Surrogate-model predictions

| Formula | Method | Remark | Work of separation [J/m²] |
|---|---|---|---|
| Pna21 BeSiN2(010) on P63/mmc AgCoO2(0001) | ML-estimated r2SCAN+rVV10 | - | 1.62 |
| cubic Ca (110) grown on CuAu-type NbIr (110) | ML-estimated r2SCAN+rVV10 | - | 2.27 |
| hexagonal Cd (101̄0) grown on trigonal SrZn₂P₂ (101̄1) | ML-estimated r2SCAN+rVV10 | this method failed a lab check: work of separation | 0.69 |
| Pm-3m NbIr3(110) on Pm-3m ErMg(110) | ML-estimated r2SCAN+rVV10 | - | 4.9 |